K1 Sb2 Se4 (space group P$\bar{1}$, no. 2)
functional: ML-r²SCAN
universal anisotropy: 1.92

La8 Rh1 Sn2 (space group C2/m, no. 12)
functional: ML-r²SCAN
universal anisotropy: 0.99

Cu1 Ga1 Hf2 (space group Amm2, no. 38)
functional: ML-r²SCAN
universal anisotropy: 1.40

H32 O6 Se23 (space group P1, no. 1)
functional: ML-r²SCAN+rVV10
universal anisotropy: 1.01